Values estimated by a neural network (not simulated directly):

Crystal  Functional  Remark  Predicted Tauc gap [eV]
amorphous Hf0.8Si0.2O1.333N0.444  ML-r²SCAN with HSE06's shift  a learned potential made the glass; this method failed a lab check  4.0
amorphous Hf0.56Si0.44O0.743N0.838  ML-r²SCAN with HSE06's shift  a learned potential made the glass; this method failed a lab check  3.7
amorphous Ta44Zr27Hf22Ge7 oxide  ML-r²SCAN with HSE06's shift  a learned potential made the glass; this method failed a lab check  4.8
amorphous (ZrO2)0.75(SiO2)0.25  ML-r²SCAN with HSE06's shift  a learned potential made the glass; this method failed a lab check  5.3
amorphous Ge2Si38Te11Se49  ML-r²SCAN with HSE06's shift  a learned potential made the glass; this method failed a lab check  2.0
amorphous (SiO2)0.825(ZrO2)0.144(Al2O3)0.031  ML-r²SCAN with HSE06's shift  a learned potential made the glass; this method failed a lab check  6.0
amorphous Nb84Pb16 oxide  ML-r²SCAN with HSE06's shift  a learned potential made the glass; this method failed a lab check  4.0
amorphous Zr67Ti17Bi16 oxide  ML-r²SCAN with HSE06's shift  a learned potential made the glass; this method failed a lab check  4.1
amorphous Sc29As40Se31  ML-r²SCAN with HSE06's shift  a learned potential made the glass; this method failed a lab check  1.7
amorphous Ga36Ge19Se45  ML-r²SCAN with HSE06's shift  a learned potential made the glass; this method failed a lab check  1.1
amorphous Sn76Si9La8Sb7 oxide  ML-r²SCAN with HSE06's shift  a learned potential made the glass; this method failed a lab check  2.7
amorphous Si72Al12B8Y8 oxide  ML-r²SCAN with HSE06's shift  a learned potential made the glass; this method failed a lab check  6.8
amorphous Al14Te18S68  ML-r²SCAN with HSE06's shift  a learned potential made the glass; this method failed a lab check  1.1
amorphous (TiO2)0.87(SrO)0.13  ML-r²SCAN with HSE06's shift  a learned potential made the glass; this method failed a lab check  4.1
amorphous (SiO2)0.718(Y2O3)0.25(Al2O3)0.032  ML-r²SCAN with HSE06's shift  a learned potential made the glass; this method failed a lab check  6.4
amorphous Mg0.61Si0.39O0.652N0.492  ML-r²SCAN with HSE06's shift  a learned potential made the glass; this method failed a lab check  4.3